Estimates from a network trained on simulations for materials that may not exist

Q: What does ML-r2SCAN+U give for tetragonal CoAs2O6 (P4_2/mnm)?
A: The modulus of rigidity (G) is 117 GPa.

Q: What does ML-r²SCAN give for V_P^0 in rhombohedral CrSi15O6P18 (R3) (P-rich)?
A: The formation energy is 1.83 eV.